Surrogate-model predictions

hexagonal BaAg$_5$ (10$\bar{1}$0) deposited on tetragonal Co$_2$B (110)
functional: ML-predicted r2SCAN+rVV10
work of separation: 2.7 J/m²

cubic CaS (100) deposited on monoclinic Ag$_2$SiS$_3$ (001)
functional: ML-predicted r2SCAN+rVV10
work of separation: 0.5 J/m²

Cmcm Zr3AlN(001) on P-31m SrSb2O6(10-11)
functional: ML-predicted r2SCAN+rVV10
remark: this method failed a lab check: work of separation
work of separation: 3.3 J/m²

orthorhombic Pd$_2$B (101) deposited on β-K$_2$SO$_4$ (100)
functional: ML-predicted r2SCAN+rVV10
remark: this method failed a lab check: work of separation
work of separation: 0.4 J/m²

bcc K (110) deposited on tetragonal RbAlF$_4$ (001)
functional: ML-predicted r2SCAN+rVV10
remark: this method failed a lab check: work of separation
work of separation: 0.3 J/m²

hexagonal C (0001) deposited on TiSi$_2$ (111) (Fddd)
functional: ML-predicted r2SCAN+rVV10
work of separation: 0.3 J/m²

orthorhombic PtSi (100) deposited on M-LiTa$_3$O$_8$ (110)
functional: ML-predicted r2SCAN+rVV10
remark: this method failed a lab check: work of separation
work of separation: 0.8 J/m²

tetragonal PtS (101) deposited on orthorhombic Sr$_3$GeO (010)
functional: ML-predicted r2SCAN+rVV10
work of separation: 1.9 J/m²

tetragonal Ni$_3$P (110) deposited on tetragonal MgF$_2$ (100)
functional: ML-predicted r2SCAN+rVV10
remark: this method failed a lab check: work of separation
work of separation: 0.4 J/m²

Fd-3m ZnGa2O4(100) on I-42d AgGaS2(101)
functional: ML-predicted r2SCAN+rVV10
work of separation: 1.7 J/m²

orthorhombic Cu$_2$GeTe$_3$ (121) deposited on fcc Pd (100)
functional: ML-predicted r2SCAN+rVV10
work of separation: 2.8 J/m²

bcc Nb (110) deposited on hexagonal Ni$_3$N (0001)
functional: ML-predicted r2SCAN+rVV10
work of separation: 5.7 J/m²

interface between CuAu (101) and B-terminated HfB$_2$ (0001) (aluminium diboride type)
functional: ML-predicted r2SCAN+rVV10
remark: this method has passed no lab check, and failed one on pairs that react
work of separation: 3.3 J/m²

Pd(111) on Pd2Si(10−11) (Fe2P structure)
functional: ML-predicted r2SCAN+rVV10
remark: this method has passed no lab check, and failed one on pairs that react
work of separation: 3.3 J/m²

orthorhombic Co$_2$Si (001) deposited on orthorhombic Cu$_3$Sn (100)
functional: ML-predicted r2SCAN+rVV10
work of separation: 3 J/m²

I4/mmm In(001) on I-43d Y2C3(110)
functional: ML-predicted r2SCAN+rVV10
work of separation: 1.8 J/m²

P4/mmm MnIr(110) on P-6m2 MoP(0001)
functional: ML-predicted r2SCAN+rVV10
work of separation: 5 J/m²

I41/amd Mo2N(101) on P63/mcm Zr5Al3C(10-11)
functional: ML-predicted r2SCAN+rVV10
work of separation: 4.9 J/m²

cubic PtSn$_2$ (111) deposited on cubic TiIr$_3$ (100)
functional: ML-predicted r2SCAN+rVV10
work of separation: 2.9 J/m²

orthorhombic Bi$_2$O$_2$S (110) deposited on tetragonal Bi$_2$O$_2$Se (101)
functional: ML-predicted r2SCAN+rVV10
work of separation: 1.3 J/m²

cubic YZn (100) deposited on cubic PbS (100)
functional: ML-predicted r2SCAN+rVV10
remark: this method failed a lab check: work of separation
work of separation: 2.7 J/m²

cubic YMg (110) deposited on tetragonal CuAl$_2$ (101)
functional: ML-predicted r2SCAN+rVV10
work of separation: 2.4 J/m²

α-Po (100) deposited on L12 HfIr$_3$ (111)
functional: ML-predicted r2SCAN+rVV10
work of separation: 2.2 J/m²

tetragonal NbP (101) deposited on cubic CuI (110)
functional: ML-predicted r2SCAN+rVV10
remark: this method failed a lab check: work of separation
work of separation: 1.4 J/m²

hexagonal VB$_2$ (10$\bar{1}$2) deposited on orthorhombic Nb$_2$C (201)
functional: ML-predicted r2SCAN+rVV10
work of separation: 4.3 J/m²

I4/mmm MoSi2(001) on R-3m RbLuS2(10-11)
functional: ML-predicted r2SCAN+rVV10
remark: this method failed a lab check: work of separation
work of separation: 0.3 J/m²

hexagonal TaB$_2$ (0001) deposited on cubic LuS (100)
functional: ML-predicted r2SCAN+rVV10
work of separation: 3.2 J/m²

orthorhombic BiF$_3$ (100) deposited on trigonal ZrS$_2$ (0001)
functional: ML-predicted r2SCAN+rVV10
work of separation: 0.3 J/m²

hcp Er (0001) deposited on orthorhombic FeAl$_6$ (001)
functional: ML-predicted r2SCAN+rVV10
work of separation: 3.1 J/m²

Ni(111) on MoO2(−101) (tugarinovite structure)
functional: ML-predicted r2SCAN+rVV10
remark: this method has passed no lab check, and failed one on pairs that react
work of separation: 1.8 J/m²

tetragonal MnAl (001) deposited on hcp Os (0001)
functional: ML-predicted r2SCAN+rVV10
work of separation: 5 J/m²

tetragonal CdZnTe$_2$ (100) [zincblende (110)] deposited on cubic InAs (100)
functional: ML-predicted r2SCAN+rVV10
work of separation: 0.7 J/m²